These calculated values have been blurred a little, so none is exact

When the carbon–hydrogen complex (C_O–H_i) in polar orthorhombic HfO2 (#29) is calculated with approximate hybrid DFT (HSE06), the binding energy for neutral defects (energy released on pairing) is 3.79 eV. When C on O's site next to interstitial Na in alpha-quartz SiO2 (P3221) is calculated with approximate hybrid DFT (HSE06) (remark: C_O–Na_i(+1) is lower with its parts further apart), the (0/+1) defect level above the top of the valence band is 3.41 eV. When Ge on Si's site next to a vacancy of Si in diamond cubic Si (Fd-3m) is calculated with approximate hybrid DFT (HSE06) (remark: the host may rearrange around Ge_Si–v_Si(-2); the host may rearrange around v_Si(-2)), the binding energy for (Ge_Si-Vac_Si)′′ formed from Ge_Si^× + Vac_Si′′ (energy released on pairing) is 0.27 eV. We ran approximate hybrid DFT (HSE06) on the aluminum–aluminum complex (Al_Zr–Al_Zr) in HfZrO4 (#7) (modeled as an ordered alloy) (remark: the host may rearrange around Al_Zr–Al_Zr(0)) and found that its binding energy for (Al_Zr-Al_Zr)^× formed from Al_Zr^× + Al_Zr^× (energy released on pairing) is 1.35 eV. When the zirconium–zirconium complex (Zr_Ga–Zr_Ga) in monoclinic Ga2O3 is calculated with approximate hybrid DFT (HSE06), the binding energy for Fermi level at the host's own trapped hole's level (energy released on pairing) is -0.23 eV. We ran approximate hybrid DFT (HSE06) on a gallium–nitrogen divacancy (Vac_Ga–Vac_N) in α-GaN and found that its binding energy for (Vac_Ga-Vac_N)′ formed from Vac_Ga′′ + Vac_N^• (energy released on pairing) is 2.6 eV. We ran approximate hybrid DFT (HSE06) on a complex of phosphorus incorporated on the carbon sublattice and vanadium incorporated on the silicon sublattice in 4H-SiC (#186) and found that its (+1/+2) defect level above the top of the valence band is 0.53 eV. When the titanium–zinc complex (Ti_Al–Zn_Al) in α-Al2O3 is calculated with approximate hybrid DFT (HSE06), the binding energy for neutral defects (energy released on pairing) is 4.05 eV. When F on O's site next to a vacancy of O in monoclinic ZrO2 (P21/c) is calculated with approximate hybrid DFT (HSE06) (remark: at or just beyond a band edge in HSE06), the (-2/-1) defect level below the bottom of the conduction band is -0.3 eV.